Estimated by a model fitted to DFT

1. HfZrO₄ in No. 7, Sc–Te complex (Sc_Hf–Te_O), compositionally ordered alloy: ML-estimated hybrid DFT (HSE06) (remark: shallow levels aren't counted) transition level ε(+3/+1) measured from the VBM 1.58 eV
2. HfO₂ in No. 29, Cu–H complex (Cuᵢ–Hᵢ): ML-hybrid DFT (HSE06) (remark: shallow levels aren't counted) transition level ε(+3/+2) measured from the VBM 2.04 eV